Estimates, from a fitted model

Columns: ML-estimated total thermal conductivity [W m⁻¹ K⁻¹]; ML-estimated formation enthalpy [eV atom⁻¹]
TlSbO2: 2.0 -1.19
ZnGe0.08Sn0.92PAs: 3.8 -0.27
TiSO (#198): 3.9 -2.33
CeCa: 22 -0.04
TaCrSe5: 1.7 -0.70
AgBSBr2: 0.56 -0.52
Zr0.82Ti0.18CoSb: 11 -0.76
BiSrBaS3F: 0.78 -2.03
HMnMo3O12: 1.9 -1.82
Cu3NbS3.7Se0.3: 3.2 -0.70
ZnTa2S6 (#12): 3.3 -1.02
Er0.8Yb0.2V2Al4: 16 -0.35
Ga2BaGeO6: 2.7 -2.43
NbO4Tl3: 1.1 -1.66
CoO7PbV2: 1.6 -1.99
RbMgIrO3F: 2.0 -2.01
Zn2Na3SbO6: 2.7 -1.87
Ni3Na2S4: 3.4 -0.74
Ga3CaLi3GeO9: 3.2 -2.39
Y6ZrSn2: 2.2 -0.55
AgBTe2: 2.0 0.05
Cr2O7 (Fd-3m): 4.5 -1.37
Cr5Y3O12: 6.2 -3.00
Hg4S10Sn3: 0.9 -0.38